Calculated results with some random noise added

Compound & Space group & Case & Method & Result \\
\hline
Al2O3 & - & mobile interstitial Cl carrying total charge -1, θ-phase & approximate r2SCAN & migration energy (along [0 1 0]) 0.38 eV \\
cubic BN & - & +1 state of Na atom at an interstitial site & approximate HSE06 & long-range migration barrier (in all three dimensions) 1.63 eV \\
HfO2 & - & interstitial Li carrying total charge +1, polar orthorhombic & approximate r2SCAN & energy barrier for diffusion (excluding formation) (along [0 0 1]) 1.08 eV \\
HfSiO4 & I41/amd & interstitial W diffusion, zircon-type, charge +2, unpaired electrons: 2 & approximate HSE06 & migration barrier (along [0 0 1]) 1.03 eV \\